Surrogate-model predictions

Q: What does surrogate r²SCAN+rVV10 give for I-4 Zr3Te(110) on Fd-3m Si(100) (remark: this method failed a lab check: work of separation)?
A: The interface separation energy is 4.12 J m-2.

Task: estimate the surrogate r²SCAN+rVV10 result for tetragonal indium bismuthide (001) on a cubic lithium bromide (100) substrate (remark: this method failed a lab check: work of separation).
Answer: interface separation energy 0.21 J m-2

Task: estimate the surrogate r²SCAN+rVV10 result for tantalum nitride (11-20) [P-62m] on a cubic palladium(111) substrate.
Answer: interface separation energy 2.45 J m-2

Q: What does surrogate r²SCAN+rVV10 give for orthorhombic Zr3AlN(001) on an orthorhombic tantalum(V) nitride (001) substrate (remark: this method failed a lab check: work of separation)?
A: The interface separation energy is 3.31 J m-2.

Q: What does surrogate r²SCAN+rVV10 give for the thallium(0001)–bismuth oxide (010) interface (remark: this method failed a lab check: a work of adhesion's change between two substrates)?
A: The work of interfacial separation per unit area is 0.48 J m-2.

Task: estimate the surrogate r²SCAN+rVV10 result for hexagonal NdGa2(0001) on a tetragonal platinum manganese (110) substrate.
Answer: interface separation energy 3.06 J m-2

Task: estimate the surrogate r²SCAN+rVV10 result for tetragonal indium(001) on a hexagonal yttrium disilicide (10-11) substrate.
Answer: interface separation energy 1.09 J m-2

Q: What does surrogate r²SCAN+rVV10 give for P63/mmc Pt2B(0001) on R-3c GaF3(10-14) (remark: this method failed a lab check: work of separation)?
A: The interface separation energy is 0.62 J m-2.